Read every value below as a machine-learned estimate of what the stated method would give, not as a calculation or measurement. Some random noise has been added.

The table lists the ML-HSE binding energy (positive if they attract) (between neutral defects) for a complex of a molybdenum substitutional and a ruthenium substitutional in Ge as about 1.04 eV.
In ML-HSE, the binding energy (positive if they attract) (between neutral defects) associated with the (C_Si–Sᵢ) defect complex in zinc blende Si₀.₅Ge₀.₅ (chemically ordered alloy) is 0.3 eV.
The predicted relaxed work of separation for NiAl(110) bonded to Ta-terminated CuAl2-type Ta$_{2}$B(001) with 10.5 fluorine atoms per square nanometre in between (remark: this method has passed no lab check, and failed one on pairs that react), using ML-r2SCAN+rVV10, is 0.6 J/m2.
For the Cr(110)/anti-CdI2-type Ta$_{2}$C(0001) interface with 12.0 atoms of fluorine per square nanometre (remark: this method has passed no lab check, and failed one on pairs that react), the relaxed separation work at the ML-r2SCAN+rVV10 level of theory is 1.2 J/m2.
Question: For the interface between Al$_{3}$Sc(111) and rock salt-type ZrC(001) containing nitrogen at a dose of 1.2e15 cm^-2 (remark: this method has passed no lab check, and failed one on pairs that react), what is the separation energy per unit area (after relaxation, impurity kept on the side that minimizes the energy) in ML-r2SCAN+rVV10? Answer: 0.9 J/m2.
